amorphous 43.9TiO2-40.5HfO2-15.6Al2O3 (mol%) by ML-r2SCAN+rVV10 (remark: a learned potential made the glass) → energy of formation ΔEf -3.44 eV per atom
orthorhombic BaGa2Se4 [Fddd, #70], antisite Ga on the Se sublattice, growth conditions giving the lowest defect formation energy by ML-r2SCAN with HSE06 band edges (remark: further charges may be stable) → ΔHf (EF = E_VBM + Eg/2) 2.50 eV
(110)-oriented monoclinic Sr7ZnGa2Ag7As9 surface [Pm, #6] by ML-DFT-r2SCAN → specific surface energy 0.68 J m⁻²
monoclinic Ga2BTe3 [C2/m, #12] by ML-r2SCAN+rVV10 → me* 0.39 m_0
Cu2HfO4 [R-3m] by ML-DFT-r2SCAN → estimated E_gap 0.00 eV
InAlP2(001)–Zr2Rh interface by ML-DFT-r2SCAN → areal energy density of the interface -0.65 J m⁻²
junction between SrZrO3 and LaGaxY1−xO3 (x = 0.5) (substrate: NdScO3(001)) by an ML model of a dielectric-dependent hybrid+SOC (remark: this method failed a lab check) → electron barrier from SrZrO3 into LaGa0.5Y0.5O3 1.28 eV
Ba2OTe(001) deposited on HgI2(001) by ML-r2SCAN+rVV10 with HSE06 band edges → hole barrier from Ba2OTe into HgI2 1.30 eV
amorphous Zn62In24W14 oxide by ML-DFT-r2SCAN (remark: a learned potential made the glass) → static dielectric constant ε0 15.6
monoclinic Cs2PuBr5Cl [Cm, #8], at 300 kelvin by ML-r2SCAN+U+rVV10 → monoisotopic lattice thermal conductivity 0.304 W/m·K
(120)-oriented orthorhombic Ag2MgGeTe4 surface [Pmn21, #31] by ML-r2SCAN+rVV10 → specific surface energy 0.33 J m⁻²
PrPt2(110) on ScPdSb(110) by ML-r2SCAN+rVV10 with HSE06 band edges (remark: this method failed a lab check; 4f levels left out) → Schottky barrier Φn 0.50 eV
monoclinic Sr3P14 [P21/c, #14], substitutional C on the P site by ML-r2SCAN with HSE06 band edges (remark: further charges may be stable) → acceptor level (0/−1) above Ev 0.79 eV
Fm-3m PbS(100) on Pm-3n Nb3Sn(100) by ML-r2SCAN+rVV10 (remark: this method failed a lab check) → work of separation (WoS) 2.21 J m⁻²
Fd-3m MgAl2O4(111) on R-3m BaSiF6(10-10) by ML-r2SCAN+rVV10 with HSE06 band edges → hole barrier from MgAl2O4 into BaSiF6 3.84 eV
tetragonal ordered RbBr0.8Cl0.2 [I4, #79] by ML-r2SCAN+rVV10 → mh 4.1 m_0